Values estimated by a neural network for known or invented materials

| Compound | Theory | Remark | Electron barrier from the substrate into the film [eV] |
|---|---|---|---|
| BaO (100) on top of HfPdSn (100) | ML-r2SCAN+rVV10 with HSE06 band edges | - | 0.25 |
| t-ZrO2 (101) on top of MgTa2O6 (100) | ML-r2SCAN+rVV10 with HSE06 band edges | - | 1.19 |
| SrF2 (111) on top of CdP2 (100), coincidence cell 3 | ML-r2SCAN+rVV10 with HSE06 band edges | - | 1.85 |
| I-42d CuGaSe2(110) on P-4m2 InGaP2(001) [zincblende (100)] | ML-r2SCAN+rVV10 with HSE06 band edges | - | -0.42 |
| SrO (100) on top of Ca4P2O (001) | ML-r2SCAN+rVV10 with HSE06 band edges | - | 0.30 |
| Li3Sb (110) on top of orthorhombic perovskite BaTiO3 (010) | ML-r2SCAN+rVV10 with HSE06 band edges | - | 1.01 |
| PrOBr (001) on top of InSb (111)A | ML-r2SCAN+rVV10 with HSE06 band edges | 4f levels left out | 1.81 |
| ZnSe (110) on top of BeSe (100) | ML-r2SCAN+rVV10 with HSE06 band edges | - | -1.06 |
| InGaZnO4 (11-20) on top of CuGaSe2 (110) | ML-r2SCAN+rVV10 with HSE06 band edges | - | -0.46 |
| Bi2Te2Se (0001) on top of Bi2TeO6 (010) | ML-r2SCAN+rVV10 with HSE06 band edges | - | -0.73 |
| KPrTe2 (0001) on top of WS2 (0001) | ML-r2SCAN+rVV10 with HSE06 band edges | 4f levels left out | 1.51 |
| BeAl2O4 (100) on top of ZrS3 (001) | ML-r2SCAN+rVV10 with HSE06 band edges | - | 5.98 |
| Fm-3m MgO(100) on I-4 Cu2ZnSnS4(100) | ML-r2SCAN+rVV10 with HSE06 band edges | - | 5.08 |
| PrCuS2 (001) on top of Ba3SiO5 (112), coincidence cell 2 | ML-r2SCAN+rVV10 with HSE06 band edges | 4f levels left out | -2.40 |
| Pm-3m Ca3PN(110) on Fddd SrN6(001) | ML-r2SCAN+rVV10 with HSE06 band edges | - | 0.46 |
| hexagonal CdS (11-20) on top of SrTiO3 (100) | ML-r2SCAN+rVV10 with HSE06 band edges | - | -0.02 |